Surrogate-model predictions

anatase TiO2, Ni_i migration, net charge +4
functional: surrogate HSE06 hybrid DFT
migration barrier: 1.15 eV

SiGe (F-43m), vanadium migration by the interstitial mechanism, ordered zinc-blende, charge +1
functional: ML-estimated r2SCAN meta-GGA
migration barrier: 1.23 eV